These calculated values have been blurred a little, so none is exact

wurtzite gallium(III) nitride, In–Be complex (In$_{\mathrm{Ga}}$–Be$_{\mathrm{Ga}}$); approximate DFT-HSE06; transition level above valence band (0/-1) 0.02 eV
monoclinic HfO2 in P21/c, Ba on Hf's site next to a vacancy of O; approximate DFT-HSE06 (remark: the host may rearrange around Ba_Hf–v_O(+2); a lower state of Ba_Hf–v_O(+2) may be missing; the host may rearrange around Ba_Hf(0)); binding energy (positive if they attract) (Ba_Hf(0) + v_O(+2) → Ba_Hf–v_O(+2)) 1.43 eV
rock salt magnesia, vacancy–B complex (V$_{\mathrm{O}}$–B$_{\mathrm{Mg}}$); approximate DFT-HSE06 (remark: B_Mg–v_O can rearrange into a lower defect); transition level above valence band (+3/+2) 3.15 eV
La2O3 in P-3m1, vanadium migration by the interstitial mechanism, hexagonal, charge +5; approximate DFT-r2SCAN (remark: The lowest form's or the saddle's largest moves, in the smaller cell and then in HSE06, add up to over 0.8 Å, so HSE06's value is less sure); migration barrier (within the (0 0 1) plane) 1.56 eV
hafnium zirconate in Pc, Y–Ta complex (Y$_{\mathrm{Hf}}$–Ta$_{\mathrm{Hf}}$), alloy in an ordered configuration; approximate DFT-HSE06; binding energy (positive if they attract) (between neutral defects) 4.55 eV
diamond cubic Si in Fd-3m, Au on Si's site next to In on Si's site; approximate DFT-HSE06; binding energy (positive if they attract) (Au_Si(+1) + In_Si(-1) → Au_Si–In_Si(0)) 1.39 eV
CuAu-I ordered InGaAs$_{2}$ in P$\bar{4}$m2, Zn–Si complex (Zn$_{\mathrm{Ga}}$–Si$_{\mathrm{In}}$), alloy in an ordered configuration; approximate DFT-HSE06; binding energy (positive if they attract) (Fermi level at mid-gap) 0.7 eV
GaAs in F-43m, Mn migration by the interstitial mechanism, zinc-blende, charge +1, unpaired electrons: 4; approximate DFT-r2SCAN; migration barrier (in all three dimensions) 0.22 eV